Approximate values from a learned model (not simulated directly).

[ML-r2SCAN+rVV10 with HSE06 band edges] rhombohedral GeSb2Te4 (0001) on cubic BaSe (100): valence band offset of GeSb2Te4 with respect to BaSe = 0.53 eV
[ML-r2SCAN+rVV10 with HSE06 band edges] C2/m Lu2Si2O7(110) on R-3c IrF3(11-20): valence band offset of Lu2Si2O7 with respect to IrF3 = -1.68 eV
[ML-r2SCAN+rVV10 with HSE06 band edges] cubic Cu3NbSe4 (110) on cubic LaAlO3 (110): valence band offset of Cu3NbSe4 with respect to LaAlO3 = 2.22 eV
[ML-r2SCAN+rVV10 with HSE06 band edges] pyrite-type RuTe2 (100) on MgCrO4 (101) [I4_1/amd]: valence band offset of RuTe2 with respect to MgCrO4 = 2.21 eV
[ML-r2SCAN+rVV10 with HSE06 band edges] rhombohedral MgPdF6 (0001) on hexagonal AcBr3 (10-10): valence band offset of MgPdF6 with respect to AcBr3 = -2.86 eV
[ML-r2SCAN+rVV10 with HSE06 band edges] tetragonal SnO2 (110) on cubic BP (100): valence band offset of SnO2 with respect to BP = -2.68 eV
[ML-r2SCAN+rVV10 with HSE06 band edges] P63/mmc MoS2(0001) on I-4 Cu2ZnSnS4(100), fit 2: valence band offset of MoS2 with respect to Cu2ZnSnS4 = 0.80 eV
[ML-r2SCAN+rVV10 with HSE06 band edges] hexagonal WSe2 (0001) on trigonal SrZn2P2 (0001), coincidence cell 2: valence band offset of WSe2 with respect to SrZn2P2 = -0.42 eV
[ML-r2SCAN+rVV10 with HSE06 band edges] half-Heusler ThNiSn (110) on tetragonal GeO2 (100): valence band offset of ThNiSn with respect to GeO2 = 3.57 eV
[ML-r2SCAN+rVV10 with HSE06 band edges] tetragonal HfO2 (100) on cubic Ge (110): valence band offset of HfO2 with respect to Ge = -4.36 eV
[ML-r2SCAN+rVV10 with HSE06 band edges] cubic SrO (100) on cubic GaSb (100), coincidence cell 2: valence band offset of SrO with respect to GaSb = -3.25 eV
[ML-r2SCAN+rVV10 with HSE06 band edges] monoclinic AlGa3N4 (010) [wurtzite (11-20)] on MgGa2O4 (111) [Fd-3m]: valence band offset of AlGa3N4 with respect to MgGa2O4 = 1.34 eV
[ML-r2SCAN+rVV10 with HSE06 band edges] rhombohedral Ga2O3 (10-11) on cubic AlAs (110): valence band offset of Ga2O3 with respect to AlAs = -3.38 eV
[ML-r2SCAN+rVV10 with HSE06 band edges] cubic PbTe (100) on cubic ZnS (110): valence band offset of PbTe with respect to ZnS = 1.37 eV
[ML-r2SCAN+rVV10 with HSE06 band edges] rock-salt CdO (100) on triclinic CaGe2O5 (100): valence band offset of CdO with respect to CaGe2O5 = 1.40 eV
[ML-r2SCAN+rVV10 with HSE06 band edges] R-3c Fe2O3(0001) on F-43m ZnTe(110): valence band offset of Fe2O3 with respect to ZnTe = -1.57 eV
[ML-r2SCAN+rVV10 with HSE06 band edges] I4/mmm Ca4Sb2O(001) on P21/m V2O5(001): valence band offset of Ca4Sb2O with respect to V2O5 = 2.65 eV
[ML-r2SCAN+rVV10 with HSE06 band edges] C2/m Zn2V2O7(021) on P-3m1 HfS2(0001): valence band offset of Zn2V2O7 with respect to HfS2 = -2.03 eV
[ML-r2SCAN+rVV10 with HSE06 band edges] orthorhombic FeSe2 (101) on rhombohedral Cs2O (10-14): valence band offset of FeSe2 with respect to Cs2O = -0.26 eV
[ML-r2SCAN+rVV10 with HSE06 band edges] tetragonal InGaP2 (112) [zincblende (110)] on rock-salt MgO (100): valence band offset of InGaP2 with respect to MgO = 1.50 eV
[ML-r2SCAN+rVV10 with HSE06 band edges] tetragonal PrOBr (001) on monoclinic TaON (11-1) (remark: 4f levels left out): valence band offset of PrOBr with respect to TaON = -0.75 eV
[ML-r2SCAN+rVV10 with HSE06 band edges] Fm-3m SrF2(111) on P21 Te2O5(100), fit 2: valence band offset of SrF2 with respect to Te2O5 = -0.79 eV
[ML-r2SCAN+rVV10 with HSE06 band edges] P63mc AlN(11-20) on P63/mmc MoS2(0001): valence band offset of AlN with respect to MoS2 = -0.98 eV
[ML-r2SCAN+rVV10 with HSE06 band edges] cubic GaSb (110) on monoclinic Cu2GeSe3 (010): valence band offset of GaSb with respect to Cu2GeSe3 = 0.26 eV